Machine-learning estimates, not calculations

wurtzite GaN, S substituting for N and the K-on-Ga substitution side by side | estimated HSE06 | binding energy (positive if they attract) (K_Ga(0) + S_N(+1) → K_Ga–S_N(+1)): 0.59 eV
Hf0.5Zr0.5O2 in hafnia's polar orthorhombic form, with Hf and Zr in alternate (001) planes, first-neighbour pair formed by the Ga-on-Hf substitution and La at a site normally held by Hf | surrogate HSE06 (remark: shallow levels aren't counted) | transition level above valence band (0/-2): 1.28 eV
bixbyite In2O3 (space group Ia-3), beryllium atom occupying an indium site paired with a tungsten atom occupying an indium site | ML-estimated HSE06 | neutral complex dissociation energy: 2.91 eV
hafnon, HfSiO4, nearest-neighbour configuration of Mg on the Hf sublattice and the F_i defect | estimated HSE06 | binding energy in the neutral charge state: 1.59 eV
wurtzite AlN, interstitial C adjacent to Na at an interstitial site | surrogate HSE06 | binding energy (positive if they attract) (C_i(+4) + Na_i(+1) → C_i–Na_i(+5)): -1.65 eV
monoclinic HfO2 (space group P21/c), complex of a N interstitial and a Ni_i interstitial | ML-estimated HSE06 | pair binding energy at total charge +1: 0.96 eV
corundum (Al2O3), Be-on-Al substitution in the first coordination shell of Zn on the Al sublattice | estimated HSE06 (remark: shallow levels aren't counted) | 0/-1 ionization level above the VBM: 1.31 eV
β-Ga2O3, first-neighbour pair formed by the Ta-on-Ga substitution and the Cd-on-Ga substitution | ML-predicted HSE06 (remark: shallow levels aren't counted) | +2/+1 thermodynamic level below the CBM: 3.92 eV
ceria (CeO2), substitutional nitrogen on the oxygen sublattice next to zinc at a cerium site | ML-predicted HSE06 | neutral-state association energy: 2.95 eV
rutile SnO2, nearest-neighbor pair of interstitial hydrogen and strontium substituting for tin | estimated HSE06 | binding energy (positive if they attract) (Sr_Sn(-1) + H_i(+1) → Sr_Sn–H_i(0)): 1.08 eV
quartz-type GeO2, S on O's site next to interstitial K | ML-predicted HSE06 | binding energy at E_F = the host's own trapped hole's level: -0.96 eV
diamond, P on C's site next to Te on C's site | ML-estimated HSE06 | binding energy when E_F lies at the valence band's top: -3.57 eV
GaAs (space group F-43m), Al migration by the interstitial mechanism, zinc-blende, charge -1 | ML-predicted r2SCAN | hopping barrier for long-range diffusion: 1.02 eV
monoclinic ZrO2 (space group P21/c), substitutional Li on the Zr sublattice beside a Li_Zr substitution | surrogate HSE06 (remark: shallow levels aren't counted) | thermodynamic charge transition level (-1/-2) from the valence band: 1.3 eV
bulk 2H-WS2, complex of the Ge_W substitutional defect and the S interstitial at nearest-neighbour separation | estimated HSE06 (remark: shallow levels aren't counted) | -1/-2 charge-state transition energy above the VBM: 0.71 eV
litharge-type SnO, one In atom in place of a host Sn atom and the In_Sn substitutional defect on neighbouring sites | surrogate HSE06 | binding energy when E_F lies at mid-gap: -0.23 eV